Machine-learning estimates, not calculations

Compound & Space group & System & Method & Migration barrier [eV] \\
\hline
SiC & P6$_3$mc & migration of the Ni interstitial, 4H, doubly positive & ML-r²SCAN & 2.39 \\
Si$_2$N$_2$O & Cmc2$_1$ & migration of the $\mathrm{S_{N}}$–$\mathrm{v_{N}}$ pair, orthorhombic, net charge 0 & ML-predicted HSE06 & 5.01 \\
Y$_3$Al$_5$O$_{12}$ & Ia$\bar{3}$d & migration of the Ge interstitial, garnet, net charge +4 & surrogate HSE06 & 1.43 \\
HfO$_2$ & P2$_1$/c & migration of the Al interstitial, monoclinic, singly negative & estimated HSE06 & 2.25 \\
ZrSiO4 & I41/amd & Zn migration by the interstitial mechanism, zircon-type, charge +2 & surrogate r²SCAN & 0.1 \\
Cu2O & Pn-3m & vanadium migration by the interstitial mechanism, cuprite, charge +2 & ML-estimated HSE06 & 0.78 \\
ZnTe & F$\bar{4}$3m & migration of the $\mathrm{C_{Te}}$–$\mathrm{v_{Te}}$ pair, zinc-blende, doubly negative & ML-r²SCAN & 2.16 \\
TiO$_2$ & I4$_1$/amd & migration of the $\mathrm{Ba_{Ti}}$–$\mathrm{v_{Ti}}$ pair, anatase, net charge -6 & estimated r²SCAN & 2.26 \\
BN & F$\bar{4}$3m & migration of the Pd interstitial, zinc-blende, net charge 0 & ML-predicted r²SCAN & 1.1 \\
TaN & P$\bar{6}$m2 & migration of the $\mathrm{Bi_{Ta}}$–$\mathrm{v_{Ta}}$ pair, WC-type & surrogate r²SCAN & 3.97 \\
YOF & R$\bar{3}$m & migration of the $\mathrm{W_{Y}}$–$\mathrm{v_{Y}}$ pair, rhombohedral, doubly negative & ML-estimated r²SCAN & 3.52 \\
CdTe & F$\bar{4}$3m & migration of the Pt interstitial, zinc-blende, net charge 0 & surrogate r²SCAN & 0.61 \\